Crystal; Symmetry; Case; Method; Barrier height for migration [eV]
Be12Zn3Ga2Po3Te15; P-1, #2; interstitial Po diffusion, ion charge: 2, path: the easiest; ML-r²SCAN+rVV10 on a learned potential's paths; 0.39
ScNi3; Pm-3m, #221; Ni vacancy migration, path: the easiest; ML-r²SCAN on a learned potential's paths; 1.14
ordered MgTe0.5Se0.5; P-4m2, #115; interstitial Mg diffusion, ion charge: 2, path: the easiest; ML-HSE06 on a learned potential's paths; 0.63
Ga4GeC4; Ccc2, #37; Ga vacancy migration, ion charge: 3, path: the easiest; ML-HSE06 on a learned potential's paths; 1.33
Na6SnO5; I4mm, #107; interstitial Sn diffusion, ion charge: 3, path: the easiest; ML-HSE06 on a learned potential's paths; 0.76
CsCdGaF6; Imma, #74; interstitial F diffusion, ion charge: -1, path: the easiest; ML-HSE06 on a learned potential's paths; 0.27
Sb3AsSe6; R3; Sb migration by the vacancy mechanism, charge: 2, path: the easiest; ML-r²SCAN+rVV10 on a learned potential's paths; 0.78
IrNb3(PO4)6; R3; Ir migration by the vacancy mechanism, charge: 3, path: the easiest; ML-r²SCAN on a learned potential's paths; 2.72
yttrium mononitride (YN); Fm-3m, #225; interstitial Y diffusion, ion charge: 3, path: the easiest; ML-r²SCAN on a learned potential's paths; 1.29
HfAl2Si; I4/mmm, #139; Hf vacancy migration, path: the easiest; ML-r²SCAN on a learned potential's paths; 2.63
ilmenite-type calcium tin oxide; -; interstitial Ca diffusion, ion charge: 2, path: the easiest; ML-r²SCAN on a learned potential's paths; 1.55
BaGeO3; P63/mmc; Ba migration by the vacancy mechanism, charge: 2, path: the easiest; ML-r²SCAN+U on a learned potential's paths; 2.94